radium titanium oxide (Ra$_2$Ti$_7$O$_{16}$) [R$\bar{3}$] by ML-PBE0 (remark: without LO-TO splitting) → highest zone-center phonon 819 cm-1
silver bismuth oxide (Ag$_2$BiO$_3$) [Pnn2] by ML-r²SCAN (remark: without LO-TO splitting) → highest zone-center phonon 519 cm-1
NaUTi$_2$GaPdO$_{11}$ [P1] by ML-r²SCAN (remark: without LO-TO splitting) → highest zone-center phonon 820 cm-1
strontium dysprosium tantalum oxide (Sr$_2$DyTaO$_6$) [P2$_1$/c] by ML-r²SCAN (remark: without LO-TO splitting) → highest zone-center phonon 808 cm-1
silver mercury iron fluoride (AgHgFeF$_6$) [P$\bar{3}$1c] by ML-r2SCAN+U (remark: without LO-TO splitting) → highest zone-center phonon 488 cm-1
barium hafnium titanium oxide (Ba$_8$HfTi$_7$O$_{24}$) [I4mm] by ML-r2SCANh (remark: without LO-TO splitting) → highest zone-center phonon 798 cm-1
YAg2InSe4 [P2/m] by ML-r²SCAN (remark: without LO-TO splitting) → highest zone-center phonon 196 cm-1
sodium barium gallium nitride (NaBaGa$_3$N$_4$) [P2/m] by ML-r²SCAN (remark: without LO-TO splitting) → highest zone-center phonon 704 cm-1
K$_2$(O$_2$)F$_2$ [C2/m] by ML-r²SCAN (remark: without LO-TO splitting) → highest zone-center phonon 1180 cm-1
LiCaPO4 [I4/m] by ML-r²SCAN (remark: without LO-TO splitting) → highest zone-center phonon 1081 cm-1
Y$_7$BeAlCuC$_5$ [P3m1] by ML-r2SCAN+rVV10 (remark: without LO-TO splitting) → highest zone-center phonon 707 cm-1
rubidium lithium mercury bromide (Rb$_2$LiHgBr$_5$) [Cmc2$_1$] by ML-r2SCAN+rVV10 (remark: without LO-TO splitting) → highest zone-center phonon 337 cm-1
KLiSbF$_5$ [P2$_1$] by ML-r²SCAN (remark: without LO-TO splitting) → highest zone-center phonon 597 cm-1
copper manganese tantalum telluride (Cu$_6$MnTaTe$_8$) [F$\bar{4}$3m] by ML-r²SCAN (remark: without LO-TO splitting) → highest zone-center phonon 244 cm-1
cesium holmium sulfide (CsHoS$_2$) [R$\bar{3}$m] by ML-r2SCAN+rVV10 (remark: without LO-TO splitting) → highest zone-center phonon 280 cm-1
magnesium zinc mercury telluride (Mg$_4$ZnHgTe$_6$) [P3$_1$] by ML-r2SCAN+rVV10 (remark: without LO-TO splitting) → highest zone-center phonon 274 cm-1
Sr$_2$Ag$_3$NO$_6$ [C2/m] by ML-r²SCAN (remark: without LO-TO splitting) → highest zone-center phonon 971 cm-1
rubidium americium hafnium oxide (Rb$_2$AmHf$_6$O$_{11}$) [Cm] by ML-r²SCAN (remark: without LO-TO splitting) → highest zone-center phonon 659 cm-1
Rb$_3$P$_2$SbF$_{12}$ [Pna2$_1$] by ML-r²SCAN (remark: without LO-TO splitting) → highest zone-center phonon 858 cm-1
Cs$_2$Se$_3$S [P2$_1$/c] by ML-r2SCAN+rVV10 (remark: without LO-TO splitting) → highest zone-center phonon 411 cm-1
Cs2GeO2 [P-1] by ML-r²SCAN (remark: without LO-TO splitting) → highest zone-center phonon 673 cm-1
lithium barium vanadium sulfide (Li$_2$BaV$_2$S$_7$) [P4$_2$/mnm] by ML-r²SCAN (remark: without LO-TO splitting) → highest zone-center phonon 547 cm-1
cadmium zinc telluride (CdZn$_3$Te$_4$) [P$\bar{4}$3m] by ML-r²SCAN (remark: without LO-TO splitting) → highest zone-center phonon 180 cm-1
CaEr2Se4 [Pnma] by ML-r²SCAN (remark: without LO-TO splitting) → highest zone-center phonon 233 cm-1
lutetium iron telluride (Lu$_2$FeTe$_4$) [Fd$\bar{3}$m] by ML-r²SCAN (remark: without LO-TO splitting) → highest zone-center phonon 183 cm-1
Mg$_4$Ag$_8$Au$_9$ intermetallic [C2/c] by ML-r2SCAN+rVV10 (remark: without LO-TO splitting) → highest zone-center phonon 235 cm-1
Sr(IO$_3$)$_2$ [C2/c] by ML-r²SCAN (remark: without LO-TO splitting) → highest zone-center phonon 822 cm-1
cesium holmium zinc telluride (CsHoZnTe$_3$) [Cmcm] by ML-r2SCAN+rVV10 (remark: without LO-TO splitting) → highest zone-center phonon 186 cm-1
K$_2$Cu$_2$GeS$_4$ [P2/c] by ML-r2SCANh (remark: without LO-TO splitting) → highest zone-center phonon 404 cm-1
strontium hafnium oxide (Sr$_{13}$Hf$_2$O$_{17}$) [Pccn] by ML-HSEsol (remark: without LO-TO splitting) → highest zone-center phonon 624 cm-1
Sc$_6$InNiRu$_3$ intermetallic [P2/m] by ML-r²SCAN (remark: without LO-TO splitting) → highest zone-center phonon 284 cm-1
magnesium nitride (Mg$_3$N$_2$) [R$\bar{3}$c] by ML-r²SCAN (remark: without LO-TO splitting) → highest zone-center phonon 602 cm-1